# Approximate values from a learned model for materials that may not exist

TlIn<sub>3</sub>Br<sub>6</sub> (P2<sub>1</sub>/c, No. 14); ML-r2SCAN+rVV10; estimated band gap: 2.46 eV